All values below are estimates from a machine-learned model of what the named method would give, not calculations or measurements. Some random noise has been added.

Modelling rutile TiO2 containing one Br atom in place of a host O atom and C on the O sublattice as nearest neighbours with ML-HSE06, one finds that the neutral binding energy (referenced to the two isolated neutral defects, positive if pairing is favoured) is 1.96 eV.
The neutral-pair binding energy obtained with ML-HSE06 for the C-on-Ti substitution adjacent to the V_Ti defect in anatase TiO2 is 0.92 eV.
This section concerns substitutional As on the La site paired with substitutional Bi on the O site at nearest-neighbour distance in rhombohedral LaAlO3, whose neutral-pair binding energy in ML-HSE06 is 5.9 eV.
When one C atom in place of a host N atom immediately neighbouring Sb on the N sublattice in BN (P63/mmc) (remark: all defects neutral) is treated with ML-HSE06, the defect-pair binding energy is 1.31 eV.
The defect binding energy (pair and separate parts all uncharged, positive means bound) for bulk 2H-WSe2 containing Ge substituting for W and one Bi atom in place of a host Se atom as nearest neighbours, according to ML-HSE06, is about 0.5 eV.
The ML-HSE06 number for the defect-defect binding energy of a single Ru adatom adjacent to one S atom adsorbed on the sheet in monolayer MoSe2 (remark: all defects neutral) is 2.3 eV.
Turning to the Au_Mo substitutional defect immediately neighbouring Y occupying one Mo site in monolayer MoSe2, the ML-HSE06 binding energy (cost of moving the two defects far apart, all species neutral) amounts to 1.2 eV.
